Estimates, from a fitted model

Columns: ML-estimated elastic constant C11 [GPa]; ML-estimated atomic volume [Å³]; ML-estimated thermal conductivity λ [W/(m K)]
Li3EuSi2O7 179 10.94 4.07
C0.92Sn0.08 639 7.72 155
selenium hexafluoride 8.9 14.77 1.47
zinc hydride (P4_2/mnm, no. 136) 41.9 10.75 5.3
Rb2SBr6 21.8 31.7 0.65
MnGa3 (Pm-3m) 153 15.75 15.8
palladium monocarbide 217 11.51 26.4
ScCu4In 178 14.44 2.92
Nb0.97Mo0.03 249 18.03 40.5
Mn2HgP4O9 94 13.93 2.00
HoCo2Ga2P 226 15.01 10.9
Cu2.2119Sc0.7373Al0.9088Be0.142 169 14.32 33.2
F2 6.3 15.15 2.33
SmV0.2S0.8 134 22.7 3.06
Cs3NaW2O8 50 20.5 1.03
Ti2Br2O3 (R-3, no. 148) 109 19.59 2.60
Co6.32V0.528Al0.8W0.352 255 11.54 14.8
Pb0.7178Sr0.0222Fe0.18Mg0.08Al2O4 151 13.35 2.76
Cu0.94Au0.06 179 12.08 259
MnSO2 106 14.08 3.51
HoSb12Ru4 177 23.2 2.33
Rb2TbAgBr6 37.1 34.2 0.387
GaCu3 154 12.45 126
CaLiCl3 49.1 22.7 1.51
Ag0.95K0.05Br (Fm-3m, no. 225) 53 24.9 0.57
Ge(CrS4)2 71 22.3 3.08
Rh0.35Pd0.65 293 14.37 84
MgPO3 242 11.53 7.5
Ba3Dy2Br6Cl6 52 29.8 0.64
TaNbV (Im-3m, no. 229) 254 16.85 19.9
NiIF 91 20.1 3.61
CsCa0.97Tm0.03Cl3 52 31.7 1.15